According to ML-r2SCAN+D3, a-Ga<sub>24</sub>Ge<sub>17</sub>S<sub>31</sub>Se<sub>28</sub> (remark: a learned potential made the glass) has an estimated E<sub>g</sub> (without band tails) of 2.06 eV. At the ML-r2SCAN level, silver containing dissolved gallium at 550 kelvin shows a ΔG<sub>seg</sub> at grain boundaries of -0.19 eV. At the ML-r2SCAN level, Pd<sub>3</sub>MoCo<sub>2</sub>Ga<sub>5</sub>Mn in P3m1 shows an intraband plasma frequency of 3.34 eV. According to ML-r2SCAN+rVV10, BeK<sub>2</sub>Po<sub>2</sub> in Ibam has an isotopically pure average lattice thermal conductivity at 300 K (r2SCAN, BTE) of 1.27 W/(m·K). At the ML-r2SCAN+rVV10 with HSE06 band edges level, monolayer α-In2Se3 (octahedral In down) on Mo(110) (remark: this method failed a lab check) shows an E<sub>c</sub> − E<sub>F</sub> at the interface of 0.19 eV. At the ML model of the study of a defect (r2SCAN+rVV10, against HSE06's band edges) level, As on the Se site in mercury(II) selenide in P3<sub>2</sub>21 (remark: further charges may be stable) shows an E<sub>f</sub>(defect) at E<sub>F</sub> = (E<sub>V</sub> + E<sub>C</sub>)/2 for the most favorable chemical potentials of 0.57 eV. According to ML-r2SCAN+rVV10 with HSE06 band edges, a cubic TiN(100) contact on monoclinic ScAl<sub>3</sub>N<sub>4</sub>(010) [wurtzite (11-20)] (remark: this method failed a lab check) has an E<sub>c</sub> − E<sub>F</sub> at the interface of 2.01 eV. At the ML model of a dielectric-dependent hybrid with spin–orbit coupling level, the Ba<sub>0.5</sub>Pb<sub>0.5</sub>TiO<sub>3</sub>–YInO<sub>3</sub> heterointerface, strained to SrTiO<sub>3</sub> (001) (remark: this method failed a lab check) shows an E<sub>v</sub>(Ba<sub>0.5</sub>Pb<sub>0.5</sub>TiO<sub>3</sub>) - E<sub>v</sub>(YInO<sub>3</sub>) of 0.86 eV. According to ML-r2SCAN+rVV10 with HSE06 band edges, the corundum-structured Al<sub>2</sub>O<sub>3</sub>(11−20)–Sc(0001) interface has an E<sub>c</sub> − E<sub>F</sub> at the interface of 2.55 eV. At the ML-r2SCAN+rVV10 level, Zn<sub>3</sub>Mg<sub>3</sub>B<sub>8</sub>O<sub>2</sub> in Cmmm shows a bulk modulus B<sub>0</sub> of 161 GPa. At the ML-r2SCAN level, Ga<sub>2</sub>PtLa<sub>8</sub> in C2/m shows an intraband plasma frequency of 2.23 eV. According to ML-r2SCAN+rVV10, a-Si<sub>0.39</sub>Al<sub>0.36</sub>Y<sub>0.25</sub>O<sub>1.695</sub> (remark: a learned potential made the glass) has a volumetric mass density of 3.38 g/cc. At the ML-HSEsol level, Ga<sub>2</sub>Ti<sub>2</sub>Ge<sub>3</sub>O<sub>13</sub> in Pnma shows an estimated band gap of 4.80 eV. According to ML-r2SCAN+rVV10, MgRb<sub>2</sub>Se<sub>2</sub> in Ibam has a CBM effective mass of 0.269 m0. At the ML-r2SCAN level, the Ga<sub>2</sub>AsP(001)/WB<sub>2</sub> interface shows an areal energy density of the interface of 1.76 J/m2. According to an ML model of a dielectric-dependent hybrid with spin–orbit coupling, the LaAl<sub>0.75</sub>Lu<sub>0.25</sub>O<sub>3</sub>–K<sub>0.5</sub>Na<sub>0.5</sub>SbO<sub>3</sub> heterointerface, strained to KTaO<sub>3</sub> (001) (remark: this method failed a lab check) has an E<sub>c</sub>(K<sub>0.5</sub>Na<sub>0.5</sub>SbO<sub>3</sub>) - E<sub>c</sub>(LaAl<sub>0.75</sub>Lu<sub>0.25</sub>O<sub>3</sub>) of -4.04 eV. According to ML-r2SCAN, the (111) CuNi<sub>4</sub>Zr surface in F-43m has a work function φ of 4.72 eV. According to ML-r2SCAN+rVV10, Zn<sub>2</sub>CsFr<sub>3</sub>At<sub>6</sub>S<sub>3</sub> in P3m1 has an effective hole mass of 1.28 m0. At the ML-r2SCAN+rVV10 level, a-Al<sub>53</sub>As<sub>24</sub>Ge<sub>23</sub> (remark: a learned potential made the glass) shows an E of 78 GPa. At the ML-r2SCAN level, TiAgF<sub>6</sub> in R-3 (remark: without LO-TO splitting) shows a highest optical phonon frequency at Γ of 626 cm^-1. According to ML-HSE06, Al on the Sn site in zinc tin nitride in I-42d (remark: further charges may be stable) has an ε(0/-1) − E<sub>v</sub> of 0.05 eV. According to ML-r2SCAN, Ni5Pd2Ru2Rh in P2 has a bulk modulus B<sub>0</sub> of 226 GPa. At the ML-HSE06 level, Y on the Cu site in AlZn<sub>2</sub>CuSe<sub>4</sub> in I-42m (remark: further charges may be stable) shows an ε(+1/0) − E<sub>v</sub> of 2.00 eV. At the ML-r2SCAN level, Ca<sub>2</sub>TeO<sub>5</sub> in C2/c shows a bulk modulus B<sub>0</sub> of 117 GPa.